Machine-learning estimates, not calculations

We ran ML-estimated HSE06 on a nearest-neighbor pair of Si substituting for Sn and Ca replacing a Sn atom in rutile SnO2 (remark: shallow levels aren't counted) and found that its location of ε(-1/-2) above the valence band edge is 1.64 eV.

We ran ML-estimated HSE06 on an extra, interstitial nitrogen atom beside a Nb_C substitution in 4H-SiC (P63mc) (remark: shallow levels aren't counted) and found that its transition level for +1/0 relative to the VBM is 1.38 eV.

When calcium replacing a silicon atom next to gallium in place of one oxygen atom in α-quartz SiO2 is calculated with estimated HSE06 (remark: shallow levels aren't counted), the transition level for +3/+2 relative to the VBM is 1.6 eV.

We ran estimated HSE06 on the Re_Zn-F_i complex in wurtzite ZnO (P63mc) (remark: shallow levels aren't counted) and found that its location of ε(+2/+1) above the valence band edge is 1.57 eV.

We ran ML-predicted HSE06 on Be on Si's site next to interstitial Fe in silicon (remark: shallow levels aren't counted) and found that its transition level above valence band (0/-1) is 0.36 eV.

We ran estimated HSE06 on the Cr_i-H_i pair in rock-salt MgO (remark: shallow levels aren't counted) and found that its thermodynamic charge transition level (+3/+2) from the valence band is 2.63 eV.

We ran ML-estimated HSE06 on a single Cd atom replacing Y in the first coordination shell of substitutional Cu on the Y site in cubic Y2O3 (Ia-3) (remark: shallow levels aren't counted) and found that its ε(+2/+1) above the valence band maximum is 0.28 eV.

When a Pt_Ge substitution next to a Cu_i interstitial in zinc-blende SiGe (F-43m) (an ordered alloy) is calculated with ML-HSE06 (remark: shallow levels aren't counted), the ε(0/-1) above the valence band maximum is 0.68 eV.

When one Ca atom in place of a host Zr atom with one As atom in place of a host O atom as its nearest neighbour in monoclinic ZrO2 is calculated with estimated HSE06 (remark: shallow levels aren't counted), the (+1/0) level measured from the valence band maximum is 2.65 eV.

When a single O atom replacing N and C at an interstitial site on neighbouring sites in wurtzite GaN is calculated with surrogate HSE06 (remark: shallow levels aren't counted), the location of ε(+2/+1) above the valence band edge is 1 eV.

When one Br atom in place of a host N atom immediately neighbouring Mo substituting for Al in wurtzite AlN is calculated with ML-HSE06 (remark: shallow levels aren't counted), the thermodynamic 0/-1 level above the valence band is 4.86 eV.

We ran estimated HSE06 on the first-neighbour pair formed by substitutional Mn on the Al site and Sc at a site normally held by Al in alpha-Al2O3 (remark: shallow levels aren't counted) and found that its transition level above valence band (+1/0) is 2.18 eV.